Values estimated by a neural network for known or invented materials.

Q: What does ML-r2SCAN give for Co3Ni2Pd10 (Pnnm)?
A: The lowest plasmon is 8.4 eV.

Q: What does ML-r2SCAN give for the nickel magnesium fluoride NiMgF$_4$ (P4/nbm)?
A: The electron mass (in the ab plane) is 10.2 m_e.